Estimated by a model fitted to DFT

[estimated HSE06 hybrid DFT] GaAs, pair made of iron at the gallium position and strontium at the gallium position (FeGa–SrGa): binding energy (positive if they attract) (Fermi level at the conduction band's bottom) = -0.19 eV
[ML-estimated HSE06 hybrid DFT] alpha-quartz SiO2 (P3221), Ca on Si's site next to S on O's site: binding energy (positive if they attract) (Fermi level at the conduction band's bottom) = 0.66 eV
[surrogate HSE06 hybrid DFT] 4H-SiC, pair made of phosphorus at the silicon position and selenium at the carbon position (PSi–SeC): binding energy (positive if they attract) (P_Si(+1) + Se_C(+2) → P_Si–Se_C(+3)) = -1.29 eV
[ML-HSE06 hybrid DFT] Si, pair made of a substitutional tellurium atom and interstitial sodium (Te_Si–Na_i): binding energy (positive if they attract) (Fermi level at the valence band's top) = -0.74 eV
[ML-estimated HSE06 hybrid DFT] rhombohedral LaAlO3 (R-3c), B on La's site next to Si on La's site: binding energy (positive if they attract) (Fermi level at the valence band's top) = 0.56 eV
[surrogate HSE06 hybrid DFT] GaN, pair made of hafnium at the gallium position and interstitial oxygen (Hf_Ga–O_i): binding energy (positive if they attract) (Hf_Ga(+1) + O_i(0) → Hf_Ga–O_i(+1)) = 0.6 eV
[estimated HSE06 hybrid DFT] baddeleyite-type HfO2, pair made of fluorine at the oxygen position and tellurium at the oxygen position (FO–TeO): binding energy (positive if they attract) (F_O(+1) + Te_O(0) → F_O–Te_O(+1)) = 0.46 eV
[ML-estimated HSE06 hybrid DFT] 2H-WSe2 (P63/mmc), Zr on W's site next to a vacancy of W: binding energy (positive if they attract) (Zr_W(-1) + v_W(-1) → Zr_W–v_W(-2)) = 0.89 eV
[estimated HSE06 hybrid DFT] monoclinic ZrO2 (P21/c), C on Zr's site next to Mg on Zr's site: binding energy (positive if they attract) (C_Zr(+1) + Mg_Zr(+1) → C_Zr–Mg_Zr(+2)) = 1.09 eV
[ML-HSE06 hybrid DFT] β-Si3N4 (P63/m), Ga on Si's site next to Sn on Si's site: binding energy (positive if they attract) (Fermi level at the valence band's top) = 0.01 eV
[ML-estimated HSE06 hybrid DFT] AlN, pair made of calcium at the aluminum position and manganese at the aluminum position (CaAl–MnAl): binding energy (positive if they attract) (between neutral defects) = 1.13 eV
[ML-predicted HSE06 hybrid DFT] beta-Ga2O3, pair made of carbon at the oxygen position and a gallium vacancy (CO–VGa): binding energy (positive if they attract) (C_O(+2) + v_Ga(-3) → C_O–v_Ga(-1)) = 3.88 eV
[surrogate HSE06 hybrid DFT] InP, pair made of arsenic at the phosphorus position and tin at the indium position (AsP–SnIn): binding energy (positive if they attract) (Fermi level at mid-gap) = 0.03 eV
[ML-predicted HSE06 hybrid DFT] ZnO, pair made of selenium at the oxygen position and tantalum at the zinc position (SeO–TaZn): binding energy (positive if they attract) (Se_O(0) + Ta_Zn(+2) → Se_O–Ta_Zn(+2)) = 0.07 eV
[surrogate HSE06 hybrid DFT] alpha-Al2O3, pair made of interstitial fluorine and interstitial potassium (F_i–K_i): binding energy (positive if they attract) (F_i(+1) + K_i(+1) → F_i–K_i(+2)) = 0.01 eV
[estimated HSE06 hybrid DFT] HfZrO4 (Pc, no. 7), pair made of aluminum at the hafnium position and a zirconium vacancy (AlHf–VZr), compositionally ordered alloy: binding energy (positive if they attract) (Fermi level at mid-gap) = -0.04 eV